# Estimates from a network trained on simulations for known or invented materials (not calculations)

LaPtBSn₂ (P4/nmm, no. 129) by ML-r²SCAN → ΔEf -0.65 eV atom⁻¹